Estimated by a model fitted to DFT

compound  theory  remark  work of separation W_sep [J/m2]
cubic ScPt(111) on a cubic sodium sulfide (111) substrate  estimated r²SCAN+rVV10  this method failed a lab check: work of separation  1.38
trigonal tin diselenide (0001) on a cubic cadmium telluride (110) substrate  estimated r²SCAN+rVV10  -  0.19
hexagonal Pt2Ge(10-10) on a hexagonal tantalum disilicide (10-10) substrate  estimated r²SCAN+rVV10  -  3.76
cubic calcium(100) on a tetragonal copper cadmium tin sulfide (001) substrate  estimated r²SCAN+rVV10  this method failed a lab check: work of separation  3.88
C15 MgCu2(111) on a rhombohedral bismuth telluride (0001) substrate  estimated r²SCAN+rVV10  this method failed a lab check: work of separation  1.07
Pnma Cr3C2(001) on I-42d CaGeN2(001)  estimated r²SCAN+rVV10  this method failed a lab check: work of separation  3.77
orthorhombic dimolybdenum carbide (010) on a hexagonal iron monostannide (0001) substrate  estimated r²SCAN+rVV10  -  4.16
cubic lithium bromide (100) on an orthorhombic bismuth sulfide (100) substrate  estimated r²SCAN+rVV10  -  0.29
tetragonal MnIr(101) on an α-Ta(111) substrate  estimated r²SCAN+rVV10  -  4.35
cubic iron(111) on a tetragonal CuAu(001) substrate  estimated r²SCAN+rVV10  -  3.85
cubic niobium nitride (100) on a rutile iridium oxide (100) substrate  estimated r²SCAN+rVV10  -  3.93
Fm-3m Pd(110) on P4/mbm Ta3B2(110)  estimated r²SCAN+rVV10  -  5.17
tetragonal bismuth oxyselenide (112) on a trigonal zirconium diselenide (0001) substrate  estimated r²SCAN+rVV10  -  0.36
I41md NbP(103) on Pm-3m LaMg(110)  estimated r²SCAN+rVV10  -  2.63
disilicon dinitride oxide (010) covered by platinum(111)  estimated r²SCAN+rVV10  this method failed its lab check  2.22
P6/mmm TiB2(0001) on Pm-3m MgPd(100)  estimated r²SCAN+rVV10  -  4.3
tetragonal Ga2AsP(112) [zincblende (110)] on a monoclinic lead sesquioxide (100) substrate  estimated r²SCAN+rVV10  -  1.37
fluorite-type nickel disilicide (111) on a trigonal gallium arsenate (0001) substrate  estimated r²SCAN+rVV10  this method failed a lab check: work of separation  1.53
F-43m TiPtGe(100) on Amm2 BaTiO3(100)  estimated r²SCAN+rVV10  -  1.48
cubic cobalt aluminide (100) on a cubic barium stannate (100) substrate  estimated r²SCAN+rVV10  this method failed a lab check: work of separation  3.68
monoclinic Nb2Se(001) on an α-Pt2Si(112) substrate  estimated r²SCAN+rVV10  -  1.68
tetragonal KInTe2(100) on a rhombohedral RbPrSe2(0001) substrate  estimated r²SCAN+rVV10  -  0.33
face-centered cubic silver(111) on a cubic yttrium phosphide (100) substrate  estimated r²SCAN+rVV10  -  1.25
L12 HfIr3(111) on a hexagonal gallium(II) sulfide (0001) substrate  estimated r²SCAN+rVV10  this method failed a lab check: work of separation  1.21
bcc molybdenum(110) on a tetragonal dititanium nitride (110) substrate  estimated r²SCAN+rVV10  -  4.01
P63/mmc Nb4AlC3(0001) on Fm-3m SrF2(110)  estimated r²SCAN+rVV10  this method failed a lab check: work of separation  0.5
orthorhombic chrome carbide (100) on a tetragonal copper indium diselenide (110) substrate  estimated r²SCAN+rVV10  this method failed a lab check: work of separation  2.37
Fd-3m PrPt2(100) on R-3m NaScO2(0001)  estimated r²SCAN+rVV10  this method failed a lab check: work of separation  1.41
P213 CoSi(100) on I-4 BPO4(100)  estimated r²SCAN+rVV10  this method failed a lab check: work of separation  0.47
monoclinic zirconium tritelluride (001) on a fcc gold(111) substrate  estimated r²SCAN+rVV10  -  0.84
rhombohedral antimony triiodide (10-11) on a monoclinic tantalum oxynitride (100) substrate  estimated r²SCAN+rVV10  -  0.55
Cmc21 Rb2S3(100) on Fd-3m La2Hf2O7(110)  estimated r²SCAN+rVV10  -  0.5